Estimates, from a fitted model

For each compound: ML-estimated volume per atom [Å³]; ML-estimated Debye temperature Θ_D [K]; ML-estimated heat conductivity [W m⁻¹ K⁻¹]
Na2Hg7P8H6 18.87 178 1.41
KSbO2 19.14 243 2.01
Ca2NbCoS6 19.94 325 1.34
PrH4Y6Sb2O7 15.68 349 2.27
DyNi6Sb6 17.90 296 16.3
KCuBr3 28.3 140 0.72
SrEr2Te4 33.4 183 1.17
VCsH2O4 15.31 227 1.28
KSr3TaO6 15.81 360 1.40
ZnH7C4N2O2Cl2 11.63 272 1.41
AgSn0.89Bi0.11Se2 24.1 171 0.410
Cs2As2H2O7 17.15 212 1.13
CsPrGe2O6 16.57 340 1.63
Sn2MoO5 15.64 270 2.99
CdSb2HF13 14.21 214 1.37
Cu2SnCl4 23.1 181 0.55
LaNiSi3 17.35 441 25.6
MnVGe 13.57 439 5.2
LiCa2Nb3O10 12.48 475 1.60
CdSiF6 12.80 310 3.08
Y2Ni6Ge3 14.84 353 10.4
BaCuHfSe3 24.4 214 0.79
Ba2CuH6 13.96 299 8.2
Tl2Li4S3 20.0 204 1.30